Estimated by a model fitted to DFT

formula & space group & system & theory & remark & result \\
\hline
bixbyite In$_2$O$_3$ & No. 206 & Ta$_{In}$-Be$_{In}$ & ML-HSE06 & - & pair binding energy for Be$_{In}^{-1}$ + Ta$_{In}^{+2}$ → (Be$_{In}$-Ta$_{In}$)$^{+1}$ (positive if bound) 1.01 eV \\
diamond cubic Si & Fd-3m & P on Si's site next to interstitial Na & estimated HSE06 & shallow levels aren't counted & (+2/0) defect level above the top of the valence band 0.84 eV \\